# Approximate values from a learned model for real and hypothetical materials (not simulated directly)

Within ML-DFT (r2SCAN), Ba2FeNbO6 [Fm-3m] is found to have an ε$_{s}$ of 64.9.
Cr-site B in CrBaSF [No. 129] (in the growth environment that most promotes this defect) was studied in ML-r2SCAN with HSE06 band edges (remark: further charges may be stable), where its defect formation energy E^f for a mid-gap Fermi level equals 2.23 eV.
the interface of β-Al$_{1.25}$In$_{0.25}$Ga$_{0.5}$O$_{3}$ with β-AlIn$_{0.5}$Ga$_{0.5}$O$_{3}$ on β-AlGaO$_{3}$(010) was studied in an ML model of a dielectric-dependent hybrid with spin–orbit coupling (remark: this method failed a lab check), where its E$_{c}$(β-AlIn$_{0.5}$Ga$_{0.5}$O$_{3}$) - E$_{c}$(β-Al$_{1.25}$In$_{0.25}$Ga$_{0.5}$O$_{3}$) equals -0.81 eV.
BaSi$_{4}$Al$_{5}$ [No. 123] was studied in ML-DFT (r2SCAN), where its plasma energy equals 4.86 eV.
a film of ScIn$_{3}$ on β-Ga$_{2}$O$_{3}$(001) was studied in ML-r2SCAN with HSE06 band edges (remark: this method failed a lab check), where its n-type Schottky barrier height equals -0.07 eV.
Within ML-r2SCAN+rVV10, amorphous hafnium phosphorus zirconium oxide (Hf$_{0.61}$P$_{0.21}$Zr$_{0.18}$O$_{2.105}$) (remark: a learned potential made the glass) is found to have an E$_{form}$ of -3.44 eV per atom.
GeTaV$_{3}$O$_{12}$ [No. 161] was studied in ML-DFT (r2SCAN), where its conduction-band effective mass equals 2.73 m₀.
Os$_{2}$Tc$_{4}$CN (10-12) [No. 187] was studied in ML-DFT (r2SCAN), where its specific surface energy equals 3.24 J/m².